ML-r²SCAN+rVV10 predicts that amorphous P5Te95 (remark: a learned potential made the glass) has an E of 19.0 GPa.

ML-r²SCAN+rVV10 predicts that IrPb6I3 (I4mm) (remark: without LO-TO splitting) has a highest Γ-point phonon frequency of 171 cm⁻¹.

ML-r2SCAN gives a TiNbB3(0001) slab (R-3m) a γ_surf of 3.69 J m-2.

ML-r2SCAN gives Ni2CrS4 (Cm) a plasma frequency ω_p of 1.59 eV.

ML-r2SCAN predicts that Sr2CaSi3(VO4)6 (P1) has a modulus of rigidity (G) of 36.9 GPa.

ML-r2SCAN gives a La3Ge2Si(210) slab (Pnma) a γ_surf of 0.84 J m-2.

ML-r2SCAN gives Sr14Mg2BAs7Rh23 (P4/mmm) a compression modulus of 87 GPa.

ML-r²SCAN+rVV10 gives amorphous Al0.76Si0.19Ca0.05O0.628N0.628 (remark: a learned potential made the glass) a formation energy relative to the pure elements of -2.19 eV/atom.

ML-r2SCAN gives ZrFe5Cu2Pd2Rh2 (P-6m2) a modulus of rigidity (G) of 63 GPa.

ML-r2SCAN gives Pd and Ru on each other's sites in Br8RuPd5 (I-4) (charge: 0) a close anti-site pair energy of 0.44 eV.

ML-r2SCAN gives the (100) surface of Cs2InAlF6 (Fm-3m) an IP of 5.06 eV.

ML-r2SCAN gives KTlZrF6 (P312) an E_form of -3.39 eV/atom.

ML-r2SCAN predicts that Ca2AlGaO5 (Ima2) (at T = 300 K) has a k_L (no isotope scattering) of 5.0 W/(m·K).

ML-r2SCAN predicts that FeW8Mo4 (R-3m) has a compression modulus of 293 GPa.

ML-r²SCAN and r²SCAN+rVV10 gives strontium phosphinate (Sr(H2PO2)2) (Ccce) a low-frequency dielectric constant of 5.03.

ML-r2SCAN predicts that Al35W26Hf18Si21 glass (remark: a learned potential made the glass; the modulus is about 15% above a fully relaxed glass's) has an E of 168 GPa.

ML-r2SCAN gives YZr2V3Sn2O17 (Imma) a mean κ_lat at 300 K with no phonon–isotope scattering (r2SCAN phonon BTE) of 1.86 W/(m·K).

ML-r2SCAN gives a SrCa3Pt(101) slab (Cm) a work function Φ of 2.73 eV.

ML-r²SCAN+rVV10 gives the (100) surface of Pt4As3Te (Pm) a γ_surf of 0.57 J m-2.

ML-r2SCAN gives CuAlSi2TeS5 (P2) an E_form of -0.68 eV/atom.

ML-r2SCAN predicts that amorphous 43.1ZrO2·33.1HfO2·10.5Al2O3·13.3TiO2 (remark: a learned potential made the glass) has a static dielectric constant of 19.8.

ML-r2SCAN gives amorphous 83.7SiO2·7.6Nb2O5·7.6B2O3·1.2P2O5 (remark: a learned potential made the glass) a static dielectric constant of 4.63.

ML-r2SCAN predicts that C9H7NaO7 (P-1) has a hole effective mass m_p* of 11.2 m_0.

ML-r2SCAN gives a largely disordered AlSr gate electrode on amorphous ZrO2, interfacial oxygen 2 nm⁻² (remark: a learned potential made the glass; this method failed a lab check) an effective work function of 3.50 eV.

ML-HSE06 + spin-orbit coupling gives GaP0.1875As0.8125/Ge on MgS0.5Se0.5(001) (remark: this method failed a lab check) a CBO (Ge relative to GaAs0.8125P0.1875) of -0.13 eV.

ML-r²SCAN+rVV10 predicts that Zn9CdHg2Se12 (P-43m) has an α_V/3 at 300 K of 6.5 ×10⁻⁶ K⁻¹.

ML-r²SCAN+rVV10 predicts that Zn2SnS4 (I-42m) has a mean κ_lat at 300 K with no phonon–isotope scattering (r2SCAN phonon BTE) of 10.9 W/(m·K).

ML-r²SCAN+rVV10 gives SrSc2HfSe6 (C2/m) a compression modulus of 38.5 GPa.

ML-HSE06 predicts that Sr4CeRh2O12 (R-3m) has a predicted band gap of 1.50 eV.

ML-r²SCAN+rVV10 predicts that V2Si3O9 (P321) has a modulus of rigidity (G) of 56 GPa.

ML-r²SCAN+rVV10 with HSE06 band edges gives tetragonal KAlF4(001) contacted by orthorhombic Y3Ge4(001) (remark: this method failed a lab check) an n-type barrier height of 1.89 eV.

ML-DD-RSH-CAM gives the Al self-interstitial (Al_{i}) in CuAl3As2Te2 (P-4m2) (remark: further charges may be stable) a (+/0) CTL above the VBM of 1.64 eV.